Surrogate-model predictions

RbYS2 (10-11)/ZnSiN2 (100) was studied in ML-estimated r2SCAN+rVV10, where its work of separation equals 0.58 J/m^2.

Within ML-estimated r2SCAN+rVV10, HfSi2 (001)/Nb3Te (110) is found to have a work of separation of 4.4 J/m^2.

Within ML-estimated r2SCAN+rVV10, Fm-3m InTe(100) on F-43m YNiSb(110) (remark: this method failed a lab check: work of separation) is found to have a work of separation of 1.23 J/m^2.

Within ML-estimated r2SCAN+rVV10, Ti2InN (0001)/ZnSe (110) (remark: this method failed a lab check: work of separation) is found to have a work of separation of 2.67 J/m^2.